About these data: all values are estimated by a machine-learned model of the named method and are neither calculated nor measured. Some random noise has been added.

If you need the pairing energy (isolated neutral defects minus neutral pair, positive if bound) for the nearest-neighbour configuration of an extra Cl atom between lattice sites and P substituting for Ga in In0.5Ga0.5As, with In and Ga in alternate (001) planes (the real alloy is mostly random), ML-HSE06 gives about 0.2 eV.
Applied to one Nb atom in place of a host Y atom as a nearest neighbour of Sb at a site normally held by O in bixbyite Y2O3, ML-HSE06 gives the neutral complex binding energy as about 3.9 eV.
System: a pair of adjacent defects in Sc2O3 comprising one Al atom in an interstitial position and Ca occupying one Sc site (remark: all defects neutral); functional: ML-HSE06; defect-defect binding energy: 5.37 eV.
The table lists the ML-HSE06 pair binding energy (neutral charge states, negative if unbound) for Ge at a site normally held by W paired with an added Hf atom on top of the layer at nearest-neighbour distance in monolayer WSe2 as 3.1 eV.
Entry for one Cl atom adsorbed on the sheet paired with a vacancy left by a missing S atom at nearest-neighbour distance in monolayer WS2 (remark: all defects neutral): ML-HSE06 pairwise binding energy = 3.4 eV.
The predicted neutral-pair binding energy (positive when the pair is more stable than its separate neutral parts) for the Ti_Si substitutional defect and Re occupying one Si site on neighbouring sites in SiC (P63mc), using ML-HSE06, is 0.6 eV.
Using ML-HSE06, we find that the binding energy (separated minus paired, all defects neutral) for one Ni atom in an interstitial position taken up by a single As vacancy in GaAs (F-43m) is about 2.8 eV.
